Predictions of a model fitted to DFT for materials that may not exist.

According to ML-hybrid DFT (HSE06), Ge-site B (B_Ge) in MgAg2GeSe4 (I222) (remark: further charges may be stable) has a (0/-) CTL above the VBM of 0.06 eV.